| Formula | Symmetry | Functional | Remark | Highest optical phonon frequency at Γ [cm-1] |
|---|---|---|---|---|
| AgAl3As2Te2 | P-4m2 | ML-r2SCAN meta-GGA | without LO-TO splitting | 374 |
| Ca8Mg4Sc3O15 | C2 | ML-r2SCAN meta-GGA | without LO-TO splitting | 567 |
| AuScS2 | R-3m | ML-PBEsol+U | without LO-TO splitting | 404 |
| Cu2GeSe2S | Cc | ML-r2SCAN meta-GGA | without LO-TO splitting | 347 |
| Li2CoTe2 | Cc | ML-r2SCAN+rVV10 | without LO-TO splitting | 329 |
| LiGa6CuH4Se4 | P-4m2 | ML-r2SCAN meta-GGA | without LO-TO splitting | 1574 |
| Ra2YFeS5 | Pnma | ML-r2SCAN+rVV10 | without LO-TO splitting | 389 |
| ScMo2O6 | P21/c | ML-r2SCAN meta-GGA | without LO-TO splitting | 773 |
| Ca3Al2N4 | C2/m | ML-r2SCAN meta-GGA | without LO-TO splitting | 774 |
| La3Y5N8 | R-3m | ML-r2SCAN meta-GGA | without LO-TO splitting | 538 |
| Cs8Al5H15 | Fd-3 | ML-r2SCAN meta-GGA | without LO-TO splitting | 1624 |
| CaSnS3 | P21/c | ML-r2SCAN meta-GGA | without LO-TO splitting | 387 |
| Ti2AgSnSb2 | R32 | ML-r2SCAN meta-GGA | without LO-TO splitting | 232 |
| MoTeO6 | R-3 | ML-r2SCAN meta-GGA | without LO-TO splitting | 940 |
| B2BrClO4F8 | P21/c | ML-r2SCAN+rVV10 | without LO-TO splitting | 1534 |
| Ti3Ta2C4 | C2/m | ML-r2SCAN meta-GGA | without LO-TO splitting | 729 |